Rough figures, taken from calculations and perturbed at random

polar orthorhombic HfO2, nearest-neighbor pair of tantalum in place of one hafnium atom and a La_Hf substitution | approximate HSE06 (remark: the host may rearrange around La_Hf–Ta_Hf(+2); the host may rearrange around La_Hf(+1)) | binding energy (positive if they attract) (La_Hf(+1) + Ta_Hf(+1) → La_Hf–Ta_Hf(+2)) 0.24 eV